However they are worded, all statements below give machine-learned estimates of the named method's results, not calculations or measurements. Some random noise has been added.

Q: What is the estimated HSE06 defect-pair binding energy for interstitial vanadium paired with Zr at an interstitial site at nearest-neighbour distance in Ge (Fd-3m) (remark: all defects neutral)? A: 1.5 eV.
Estimated r2SCAN | the Ag(001)-on-HfSi(111) (FeB structure) interface carrying 8.3 atoms of Cl per square nanometre (remark: not checked against measurements) | separation energy per unit area (after relaxation, impurity kept on the side that minimizes the energy) | 0.38 J/m²
In estimated HSE06, the complex binding energy (sum of the two neutral formation energies minus that of the neutral pair) associated with a single Br atom replacing F and the N-on-F substitution in adjacent positions in the CaF2 (Fm-3m) lattice is 1.0 eV.
The estimated HSE06 result for the defect-pair binding energy of Sr substituting for In in the first coordination shell of a single Cl interstitial in In0.5Ga0.5As, with In and Ga in alternate (001) planes (the real alloy is mostly random) (remark: all defects neutral) is 1.1 eV.
Turning to the 1NN complex of the Co_Sr substitutional defect with a single Ru interstitial in SrTiO3 (remark: all defects neutral), the estimated HSE06 pair binding energy amounts to 3.1 eV.
Q: What is the estimated HSE06 neutral-state binding energy for substitutional Co and the Mn_Si substitutional defect in adjacent positions in the Si (Fd-3m) lattice? A: about 1.6 eV.
